Values estimated by a neural network for materials that may not exist (not first-principles results):

Within ML-r2SCAN+rVV10, K2LiSb (P63/mmc) is found to have a gap to the next-higher conduction band of 1.2 eV.